Surrogate-model predictions for real and hypothetical materials.

ML-r2SCANh run on Ge5O6 (F-43m) (remark: without LO-TO splitting) finished: top zone-centre optical mode = 767 cm^-1
ML-DFT-r2SCAN run on BaY2Mo4O16 (C2/c) (remark: without LO-TO splitting) finished: top zone-centre optical mode = 944 cm^-1
ML-DFT-r2SCAN run on Cr11Si24Te (F222) (remark: without LO-TO splitting) finished: top zone-centre optical mode = 499 cm^-1
ML-r2SCAN+U run on Y7Cu16TaO32 (P-1) (remark: without LO-TO splitting) finished: top zone-centre optical mode = 699 cm^-1
ML-DFT-r2SCAN run on LiSr2ReO6 (Fm-3m) (remark: without LO-TO splitting) finished: top zone-centre optical mode = 852 cm^-1
ML-DFT-PBEsol run on Hf3TiO8 (P-43m) (remark: without LO-TO splitting) finished: top zone-centre optical mode = 745 cm^-1
ML-DFT-r2SCAN run on LiBaYS3 (Cmcm) (remark: without LO-TO splitting) finished: top zone-centre optical mode = 402 cm^-1
ML-DFT-r2SCAN run on CrRhPt (P1) (remark: without LO-TO splitting) finished: top zone-centre optical mode = 244 cm^-1
ML-DFT-r2SCAN run on SrAl6N8 (Imm2) (remark: without LO-TO splitting) finished: top zone-centre optical mode = 1072 cm^-1
ML-DFT-r2SCAN run on Ce2FeO5 (Pnma) (remark: without LO-TO splitting) finished: top zone-centre optical mode = 621 cm^-1
ML-DFT-r2SCAN run on ZnNi6B2 (R-3) (remark: without LO-TO splitting) finished: top zone-centre optical mode = 614 cm^-1
ML-DFT-r2SCAN run on YIn3Br9Cl3 (P6_3/m) (remark: without LO-TO splitting) finished: top zone-centre optical mode = 289 cm^-1
ML-DFT-r2SCAN run on Sn4TeS7 (I-42m) (remark: without LO-TO splitting) finished: top zone-centre optical mode = 338 cm^-1
ML-DFT-r2SCAN run on Hf9Ag3IrPd3O11 (I-4m2) (remark: without LO-TO splitting) finished: top zone-centre optical mode = 684 cm^-1
ML-r2SCANh run on Hf3ZrTi2O12 (Cc) (remark: without LO-TO splitting) finished: top zone-centre optical mode = 818 cm^-1
ML-DFT-r2SCAN run on Hf7WO16 (Pm) (remark: without LO-TO splitting) finished: top zone-centre optical mode = 786 cm^-1
ML-DFT-r2SCAN run on Ca4ZrGe3O12 (P4332) (remark: without LO-TO splitting) finished: top zone-centre optical mode = 815 cm^-1
ML-DFT-r2SCAN run on Na2CeNpN4 (P2/m) (remark: without LO-TO splitting) finished: top zone-centre optical mode = 615 cm^-1
ML-DFT-r2SCAN run on BaAg8S5 (P2_1/m) (remark: without LO-TO splitting) finished: top zone-centre optical mode = 294 cm^-1
ML-DFT-r2SCAN run on Sr3Ga3Ge2AsO14 (P321) (remark: without LO-TO splitting) finished: top zone-centre optical mode = 857 cm^-1
ML-r2SCAN+U run on Ge2TcSi21O48 (P1) (remark: without LO-TO splitting) finished: top zone-centre optical mode = 1253 cm^-1
ML-r2SCAN+U+rVV10 run on CsSc2Co2Ag3F14 (Cm) (remark: without LO-TO splitting) finished: top zone-centre optical mode = 543 cm^-1
ML-DFT-r2SCAN run on CaPtF6 (C2/m) (remark: without LO-TO splitting) finished: top zone-centre optical mode = 639 cm^-1
ML-r2SCAN+rVV10 run on Mg2Al2O3S2 (I4/mmm) (remark: without LO-TO splitting) finished: top zone-centre optical mode = 803 cm^-1